Machine-learning estimates, not calculations

hexagonal molybdenum monocarbide (10-10)/tetragonal Ti5Si4(100) interface by ML-estimated r²SCAN+rVV10 => work of separation 4.5 J/m²
cubic PtSn2(111)/body-centered tetragonal indium(110) interface by ML-estimated r²SCAN+rVV10 => work of separation 1.1 J/m²
tantalum nitride (10-10) [P-6m2]/hexagonal vanadium diboride (10-12) interface by ML-estimated r²SCAN+rVV10 => work of separation 3.6 J/m²
orthorhombic yttrium monosilicide (010)/orthorhombic Pt3Ge2(001) interface by ML-estimated r²SCAN+rVV10 => work of separation 2.3 J/m²